RbNdS2(0001)/BeO(0001)B interface, coincidence cell 2; ML-r²SCAN+rVV10 (remark: this method failed a lab check); work of separation 0.22 J/m²
Ni2B(101)/TiAl3(101) interface; ML-r²SCAN+rVV10 (remark: this method failed a lab check); work of separation 4.50 J/m²
BiOI(001)/La2O2S(0001) interface, coincidence cell 3; ML-r²SCAN+rVV10 (remark: this method failed a lab check); work of separation 0.29 J/m²
Sc2C(01-11)/Cs2SnCl6(100) interface; ML-r²SCAN+rVV10 (remark: this method failed a lab check); work of separation 0.57 J/m²